Cs3La3Si3Se8S4 (P2_1) by ML-r2SCAN+rVV10 -> distance to the next conduction band 0.06 eV
Mg4ScCu2AgS7 (P21/m) by ML-r²SCAN -> distance to the next conduction band 0.14 eV
Cs6HPbAu3BrF20 (P2_1/m) by ML-r²SCAN -> distance to the next conduction band 0.05 eV
Ra2WO5 (I4mm) by ML-r²SCAN -> distance to the next conduction band 0.54 eV
Na3LaU2N6 (C2/m) by ML-r²SCAN -> distance to the next conduction band 0.18 eV
C10H28F2N2O2S2 (P-1) by ML-r2SCAN+rVV10 -> distance to the next conduction band 0.29 eV
KTP-type KTA by ML-r²SCAN -> distance to the next conduction band 0.01 eV
C14H13AgF6N5P (P-1) by ML-r2SCAN+rVV10 -> distance to the next conduction band 0.13 eV
C11H8N4 (P2_1/m) by ML-r2SCAN+rVV10 -> distance to the next conduction band 0.02 eV
K2LiSbCl6 (R3) by ML-r2SCAN+rVV10 -> distance to the next conduction band 0.46 eV
C26F46O4 (P-1) by ML-r2SCAN+rVV10 -> distance to the next conduction band 0.39 eV
Ba2As2S5 (Pca21) by ML-r2SCAN+rVV10 -> distance to the next conduction band 0.06 eV
ordered Sr0.8Ca0.2O (P3m1) by ML-r²SCAN -> distance to the next conduction band 0.43 eV
Ba2PbThO6 (Cm) by ML-r²SCAN -> distance to the next conduction band 2.80 eV
Zn2Be3Te5 (P2_1) by ML-r²SCAN -> distance to the next conduction band 0.06 eV
CBiNpO6 (P42nm) by ML-r²SCAN -> distance to the next conduction band 0.01 eV
CaYCuSe2S (Cmcm) by ML-r²SCAN -> distance to the next conduction band 0.33 eV
RbSnAsP (Cm) by ML-r2SCAN+rVV10 -> distance to the next conduction band 0.59 eV
FrGdO2 (P63/mmc) by ML-r²SCAN -> distance to the next conduction band 0.46 eV
S4Br2O15 (P1) by ML-r2SCAN+rVV10 -> distance to the next conduction band 0.17 eV
Cs4(SH)2Se (I4/mmm) by ML-r2SCAN+rVV10 -> distance to the next conduction band 0.39 eV
Ba3PbSn2O9 (P-3m1) by ML-r²SCAN -> distance to the next conduction band 4.12 eV
Ge12H13ClO (C2) by ML-r2SCAN+rVV10 -> distance to the next conduction band 0.14 eV
KTaSiS5 (P-1) by ML-r2SCAN+rVV10 -> distance to the next conduction band 0.63 eV